Machine-learning estimates, not calculations

When a Fm-3m Au(110)/Fm-3m Ni(110) stack is calculated with ML-estimated r2SCAN+rVV10, the work of interfacial separation is 3.05 J m⁻².